Surrogate-model predictions

With surrogate r2SCAN+rVV10, we obtain for Pnma PdGe(111) grown on R3̄m RbLaO₂(0001) (remark: this method failed a lab check: work of separation) an interface separation energy of 0.49 J m⁻². Calculations on I4/mmm TiGa₃(001) grown on Cmcm ZrSi₂(001) with surrogate r2SCAN+rVV10 yield an interface separation energy of 2.88 J m⁻². With surrogate r2SCAN+rVV10, we obtain for Pm3̄m ThRh₃(100) grown on I4̄2d CuGaTe₂(110) (remark: this method failed a lab check: work of separation) an interface separation energy of 2.84 J m⁻². With surrogate r2SCAN+rVV10, we obtain for Cc Cu₂GeS₃(010) grown on Fm3̄m Cs₂ZrCl₆(110) an interface separation energy of 0.28 J m⁻². With surrogate r2SCAN+rVV10, we obtain for Fm3̄m ThN(110) grown on P3̄1m BaSb₂O₆(101̄2) (remark: this method failed a lab check: work of separation) an interface separation energy of 3.16 J m⁻². Calculations on P3̄m1 Ti₂O(101̄0) grown on Fm3̄m CdO(100) with surrogate r2SCAN+rVV10 (remark: this method failed a lab check: work of separation) yield an interface separation energy of 4.22 J m⁻². With surrogate r2SCAN+rVV10, we obtain for I4/mmm In(001) grown on Pnma TiSi(001) an interface separation energy of 1.71 J m⁻². Calculations on P4/mmm TiAl(001) grown on Fm3̄m La(100) with surrogate r2SCAN+rVV10 yield an interface separation energy of 2.51 J m⁻². With surrogate r2SCAN+rVV10, we obtain for Cmcm ScGe(001) grown on Fm3̄m PtIn₂(110) an interface separation energy of 1.77 J m⁻². With surrogate r2SCAN+rVV10, we obtain for Pnma TiSi(110) grown on Cmcm Gd₃NbO₇(010) (remark: this method failed a lab check: work of separation) an interface separation energy of 1.06 J m⁻². With surrogate r2SCAN+rVV10, we obtain for P4/nmm Ta₂Se(001) grown on Fm3̄m Ag(100) an interface separation energy of 0.92 J m⁻². With surrogate r2SCAN+rVV10, we obtain for P21/c BaO2H2(001) on R-3 BiI3(0001) an interface separation energy of 0.26 J m⁻².